Machine-learning estimates, not calculations

Within estimated r2SCAN+rVV10, C2/c Ta6S(100) on P63/mmc AlTi4N3(0001) is found to have an interface separation energy of 4.1 J m-2. a Co(100) (Fm-3m)/Zr9S2(001) (I41/amd) junction was studied in estimated r2SCAN+rVV10, where its interface separation energy equals 3.96 J m-2. Within estimated r2SCAN+rVV10, Pm-3m ZrRh3(110) on P6/mmm ZrB2(10-11) is found to have an interface separation energy of 4.44 J m-2. Within estimated r2SCAN+rVV10, an Er(0001) (P63/mmc)/ZrO2(101) (P42/nmc) junction (remark: this method failed a lab check: work of separation) is found to have an interface separation energy of 2.32 J m-2. a MnIr(110) (P4/mmm)/Ag2BaSnSe4(001) (I222) junction was studied in estimated r2SCAN+rVV10 (remark: this method failed a lab check: work of separation), where its interface separation energy equals 1.97 J m-2. Within estimated r2SCAN+rVV10, a Mg(10-10) (P63/mmc)/LaAsTe(001) (Pnma) junction (remark: this method failed a lab check: work of separation) is found to have an interface separation energy of 0.92 J m-2. a Nb3Ge(111) (Pm-3n)/CaMg2N2(0001) (P-3m1) junction was studied in estimated r2SCAN+rVV10 (remark: this method failed a lab check: work of separation), where its interface separation energy equals 2.41 J m-2. Within estimated r2SCAN+rVV10, a BaSnO3(100) (Pm-3m)/RbO(001) (Immm) junction is found to have an interface separation energy of 0.75 J m-2.